Calculated results with some random noise added

wurtzite GaN, single B atom replacing Ga paired with interstitial N at nearest-neighbour distance; approximate HSE06; stabilization energy of the pair in B_Ga(0) + N_i(-1) → B_Ga–N_i(-1): 1.94 eV
rhombohedral perovskite LaAlO3, V_O vacancy; approximate HSE06; +2/+1 ionization level above the VBM: 3.72 eV
bulk hexagonal BN, Si at a site normally held by B immediately neighbouring a single O atom replacing N; approximate HSE06 (remark: O_N–Si_B(-2) may not be converged); association energy for O_N(-1) + Si_B(-1) → O_N–Si_B(-2): 1.83 eV
4H-SiC, single N atom replacing C adjacent to the N-on-C substitution; approximate HSE06; binding energy in the neutral charge state: -0.29 eV
α-quartz SiO2, S on O's site next to interstitial Cu; approximate HSE06 (remark: the host may rearrange around S_O–Cu_i(-1)); energy of the +1/-1 transition above the valence band top: 5.67 eV
AlN, +4 state of diffusing Zr interstitials, wurtzite; approximate r2SCAN (remark: In r2SCAN a form with the displaced host atom further from the guest, or the host further rearranged, lies up to 0.6 eV below the lowest compact form); rate-limiting migration barrier (within the (0 0 1) plane): 1.64 eV
La2O3 (P-3m1), interstitial Ge atoms, q = 0, hexagonal; approximate r2SCAN (remark: The lowest form's or the saddle's largest moves, in the smaller cell and then in HSE06, add up to over 0.8 Å, so HSE06's value is less sure); migration enthalpy (within the (0 0 1) plane): 1.2 eV
monoclinic HfO2, first-neighbour pair formed by C substituting for O and the Ca-on-Hf substitution; approximate HSE06; binding energy (positive if they attract) (C_O(+4) + Ca_Hf(-2) → C_O–Ca_Hf(+2)): 2.75 eV
zinc-blende GaAs, O_As substitution next to substitutional Te on the As sublattice; approximate HSE06 (remark: the host may rearrange around O_As–Te_As(0)); binding energy evaluated at mid-gap: 0.49 eV
bulk 2H-WS2, S monovacancy paired with substitutional Mo on the W site at nearest-neighbour distance; approximate HSE06; binding energy (Fermi level at the valence band's top): -0.36 eV
HfZrO4 (Pc), V_O vacancy beside a F atom occupying an O site, an ordered alloy; approximate HSE06; complex binding energy, F_O(-1) + v_O(-2) → F_O–v_O(-3): 0.44 eV
Ga2O3, H on interstitial sites carrying total charge +1, β-phase; approximate r2SCAN; migration barrier (along [0 1 0]): 0.37 eV
YOF (R-3m), interstitial Ru diffusion, rhombohedral, charge +1, unpaired electrons: 1; approximate HSE06 (remark: The lowest form's or the saddle's largest moves, in the smaller cell and then in HSE06, add up to over 0.8 Å, so HSE06's value is less sure); migration barrier (within the (0 0 1) plane): 3.02 eV
molybdenite (MoS2) (P63/mmc), vacant molybdenum site; approximate HSE06 (remark: v_Mo(-3) may not be converged); -2/-3 ionization level above the VBM: 1.45 eV
c-In2O3, nearest-neighbor pair of Zn replacing an In atom and substitutional Mo on the In sublattice; approximate HSE06; E(+2/+1) − E_VBM: 1.53 eV
Al2O3 (R-3c), Sc_Al–V_Al complex [-3], corundum; approximate HSE06; migration energy (in all three dimensions): 2.27 eV